About these data: all values are estimated by a machine-learned model of the named method and are neither calculated nor measured. Some random noise has been added.

If you need the complex binding energy for neutral pair from neutral constituents (energy released on pairing) for a zirconium interstitial defect next to a scandium interstitial defect in diamond cubic silicon, ML-HSE06 hybrid DFT gives 1.3 eV.
With the ML-HSE06 hybrid DFT functional, the total association energy (energy released when the vacancy and all dopants come together, all species neutral) for a vacant site bordered by one Te and one Ga in substitutional positions in diamond-cubic germanium (Fd-3m) works out to 3.7 eV.
With ML-r2SCAN meta-GGA, the dopant segregation energy (positive if the dopant prefers the semiconductor interior to every interface site) for the S_i defect in the interfacial region of YZn₃/Si(110) (remark: an idealized interface) is about -3.25 eV.
If you need the pairing energy (isolated defects minus complex) for neutral defects for B on Si's site next to interstitial Pt in diamond cubic Si (Fd-3m), ML-HSE06 hybrid DFT gives 1.1 eV.
As for the Sb(0001)/PdCoO₂(011̄2) interface after the addition of 4.1 atoms of oxygen per square nanometre (remark: not checked against measurements), the relaxed separation work (lower of the values for leaving the impurity on the film or on the substrate) with ML-r2SCAN meta-GGA comes out at about 0.75 J/m^2.
Our ML-r2SCAN meta-GGA estimate of the segregation energy (negative when the best interface site is more stable than a site inside the semiconductor) for indium on the Si sublattice at the a-HfSiO₄/Si(100) interface (remark: an idealized interface; a learned potential made the glass) is about 0.1 eV.
For a complex of nitrogen replacing phosphorus and an interstitial cobalt atom in InP, the Eb (energy cost of separating the pair) for neutral defects expected from ML-HSE06 hybrid DFT is 0.6 eV.
The relaxed adhesion energy (work per area to split the interface, minimized over which surface keeps the impurity) obtained with ML-r²SCAN+rVV10 for the Cd(0001)/B-terminated Mo₂B(001) interface with 9.0e14 atoms/cm² of boron (remark: this method has passed no lab check, and failed one on pairs that react) is 1.3 J/m^2.
